Estimated by a model fitted to DFT

At the ML-r2SCAN+rVV10 level, P-31m Ta2N(10-10) on R3m GeTe(11-20) (remark: this method failed a lab check: work of separation) shows an ideal work of separation of 2.36 J m⁻².
According to ML-r2SCAN+rVV10, the CuZn(110)–molybdenum disilicide-structured MoSi₂(101) interface (remark: this method has passed no lab check, and failed one on pairs that react) has an ideal work of separation of 2.96 J m⁻².
According to ML-r2SCAN+rVV10, an orthorhombic AlInN₂(010) [wurtzite (10-10)]/tetragonal Sr₂ZnN₂(110) junction has an ideal work of separation of 1.31 J m⁻².
According to ML-r2SCAN+rVV10, a rhombohedral PtTe(0001)/cubic SrF₂(111) junction (remark: this method failed a lab check: work of separation) has an ideal work of separation of 0.34 J m⁻².
At the ML-r2SCAN+rVV10 level, a cubic BaO(100)/orthorhombic perovskite NaMgF₃(101) junction shows an ideal work of separation of 1.55 J m⁻².
According to ML-r2SCAN+rVV10, a cubic Laves phase PrMg₂(111)/cubic Sc₃InN(100) junction has an ideal work of separation of 1.92 J m⁻².
At the ML-r2SCAN+rVV10 level, a L12 ScRh₃(100)/rhombohedral CuRhO₂(011̄2) junction (remark: this method failed a lab check: work of separation) shows an ideal work of separation of 3.13 J m⁻².
At the ML-r2SCAN+rVV10 level, a tetragonal CoPt(001)/body-centered cubic V(100) junction shows an ideal work of separation of 4.8 J m⁻².